crystal & symmetry & case & functional & heat of solution from its element [eV] \\
\hline
body-centered cubic Sr & - & dilute solid solution of bismuth & ML-r2SCAN & -1.94 \\
cubic Ta & Im-3m & dilute solid solution of molybdenum & ML-r2SCAN & -0.34 \\